Machine-learning estimates, not calculations

{"compound": "monoclinic Ga2O3", "system": "pair made of an interstitial iron atom and molybdenum at the gallium position", "method": "estimated DFT-HSE06", "remark": "shallow levels aren't counted", "transition level below conduction band (+4/+3) [eV]": 2.76}
{"compound": "α-Al2O3", "space_group": "R-3c", "system": "Li on Al's site next to Mg on Al's site", "method": "ML-predicted DFT-HSE06", "remark": "shallow levels aren't counted", "transition level below conduction band (-2/-3) [eV]": 5.79}
{"compound": "alpha-quartz SiO2", "space_group": "P3221", "system": "P on Si's site next to S on O's site", "method": "ML-DFT-HSE06", "remark": "shallow levels aren't counted", "transition level below conduction band (+2/+1) [eV]": 7.76}
{"compound": "bixbyite In2O3", "space_group": "Ia-3", "system": "pair made of zinc at the indium position and calcium at the indium position", "method": "surrogate DFT-HSE06", "remark": "shallow levels aren't counted", "transition level below conduction band (+1/0) [eV]": 1.99}
{"compound": "4H-SiC", "space_group": "P6_3mc", "system": "pair made of chromium at the silicon position and antisite carbon on the silicon sublattice", "method": "ML-estimated DFT-HSE06", "remark": "shallow levels aren't counted", "transition level below conduction band (+1/0) [eV]": 2.63}